{"compound": "Tl3BTe3Se3", "space_group": "Imm2", "method": "ML-r2SCAN", "electron density of states mass [m_e]": 0.5}
{"compound": "KMgInCl₆", "space_group": "P312, No. 149", "method": "ML-r²SCAN+U+rVV10 shifted to the HSE06 gap", "efficiency of an ideal solar cell 0.5 μm thick by direct absorption [%]": 0}
{"compound": "Nowotny–Juza LiZnN(110) deposited on tetragonal CuGaS₂(110)", "method": "ML-r²SCAN+rVV10", "shortest distance across [Å]": 1.9}
{"compound": "HfRh6Ge5", "space_group": "Cmmm", "method": "ML-r2SCAN", "absorption of a small sphere in water (400 to 700 nm) [μm²/μm³]": 13}